Q: What does ML-r²SCAN on a learned potential's paths give for Pd vacancy diffusion in orthorhombic Pd6Au5S [Immm, #71] (path: the easiest)?
A: The migration energy is 0.9 eV.

Q: What does ML-r²SCAN+rVV10 give for SnSe(010) (Cmcm) covered by fcc Pt(100) (remark: this method failed a lab check)?
A: The work of separation per unit area is 2.2 J m-2.

Task: estimate the ML-DFT-r2SCAN result for a (211) slab of tetragonal Ti2TaNi2Al5 [P4/mbm, #127].
Answer: surface energy σ 2.0 J m-2

Task: estimate the ML-r²SCAN on a learned potential's paths result for Ni migration by the vacancy mechanism in Ni2B [I4/mcm] (path: the easiest).
Answer: migration energy 1.2 eV